| Compound | Functional | Remark | Electron barrier from the first layer into the second [eV] |
|---|---|---|---|
| interface of In0.625Ga0.375As0.1875P0.8125 with GaAs0.375Sb0.625 grown on InP(001) | ML-HSE06 + spin-orbit coupling | this method failed a lab check | 0.21 |